Estimates from a network trained on simulations for real and hypothetical materials (not calculations).

Calculations on monoclinic Rh5Al6 (#12) with ML-r²SCAN yield a K0 of 181 GPa.
With ML-r2SCAN+rVV10 with HSE06 band edges, we obtain for the RhTe2/1L-WSSe (S side down) junction (remark: this method failed a lab check) an n-type Schottky barrier of 0.88 eV.
Calculations on a Bi3Nb electrode on ZrO2 with ML-r²SCAN (remark: a learned potential made the glass) yield a rigid work of separation of 0.24 J m⁻².
With ML-r²SCAN, we obtain for tetragonal LaRh8Au4 (#139) a shear elastic modulus of 59 GPa.
With ML-r2SCAN+rVV10, we obtain for a film of Fm-3m Rb2Se (111) on Pnna GeAsSe (001) (remark: this method failed a lab check) a work of interfacial separation of 0.21 J m⁻².
Calculations on InAs0.9375Sb0.0625/Al0.5Ga0.5Sb (substrate: InAs(110)) with ML-HSE06 with spin–orbit coupling (remark: this method failed a lab check) yield a valence-band offset (InAs0.9375Sb0.0625 minus Al0.5Ga0.5Sb) of -0.35 eV.
With ML-r2SCAN with HSE06 band edges, we obtain for F on S's site in AgTlHgSiS4 (I-4) (remark: further charges may be stable) an E(0/-1) - E_VBM of 1.43 eV.
With ML-HSE06, we obtain for TiAg2HgSe2S2 (P-42m) a predicted energy gap of 1.69 eV.
With ML-HSE06, we obtain for C on O's site in Ca2Pt3O8 (R-3m) (remark: further charges may be stable) an E(0/-1) - E_VBM of 1.68 eV.
With ML-DD-RSH-CAM, we obtain for Co_Cd in orthorhombic CdZn4Te4S (#44) (remark: further charges may be stable) an E(0/-1) - E_VBM of 1.87 eV.
With ML-r²SCAN, we obtain for the (111) surface of cubic ScIr7 (#225) a CO adsorption energy (r2SCAN) of -2.51 eV.
With ML-r²SCAN, we obtain for monoclinic Ta6Mn5 (#12) a K0 of 165 GPa.
With ML-HSE06, we obtain for tetragonal CoPd7Se8 (#81) a predicted energy gap of 0.04 eV.
With ML-r2SCAN+U, we obtain for AcU2NbO7 (P21) a shear elastic modulus of 56 GPa.
With ML-r²SCAN, we obtain for tetragonal In15GaN16 (#111) a K0 of 140 GPa.
With ML-r²SCAN, we obtain for tetragonal Cd4HfO6 (#129) an electronic dielectric constant of 4.84.
Calculations on monolayer Bi2Te3 on PtTe with ML-r2SCAN+rVV10 yield an unrelaxed W_sep of 0.31 J m⁻².
Calculations on Hf3Zr10ZnHN9 (Pmm2) with ML-r²SCAN yield a K0 of 206 GPa.
Calculations on monoclinic CdLi2PbF8 (#10) with ML-r²SCAN yield a predicted energy gap of 3.10 eV.
Calculations on triclinic CsKGe2Sb2 (#2) with ML-r2SCAN+rVV10 yield a formation energy per atom of -0.34 eV/atom.
With ML-r2SCAN+rVV10 with HSE06 band edges, we obtain for a Pmc2_1 InGaN2 (100) [wurtzite (11-20)]/C2/m Lu2Si2O7 (110) heterostructure a valence-band offset (InGaN2 minus Lu2Si2O7) of 2.28 eV.
Calculations on the (110) surface of cubic NbMoGa8 (#221) with an ML model of the study of adsorption in HSE06 (starting from r2SCAN's structures) yield an E_ads of CO (HSE06) of -1.59 eV.
Calculations on orthorhombic Mg9Ti3SiGe3O4 (#65) with ML-r²SCAN yield a formation energy per atom of -1.34 eV/atom.
Calculations on rhombohedral GaMo3O6 (#166) with ML-r²SCAN yield a formation energy per atom of -1.78 eV/atom.